Machine-learning estimates, not calculations

estimated r2SCAN+rVV10 gives LuMg(100) (Pm3̄m) on top of Ni₃Sn₄(100) (C2/m) a work of interfacial separation of 3.65 J/m^2. estimated r2SCAN+rVV10 gives Ir(110) (Fm3̄m) on top of CaO(100) (Fm3̄m) (remark: this method failed a lab check: work of separation) a work of interfacial separation of 1.22 J/m^2.